- Sr-Rh-Au compound Sr2Rh2Au [C2/c, #15]: ML-DFT (r2SCAN) plasma frequency 2.52 eV
- Nb-Tc-Sn compound Nb2TcSn [Ama2, #40]: ML-DFT (r2SCAN) plasma frequency 3.25 eV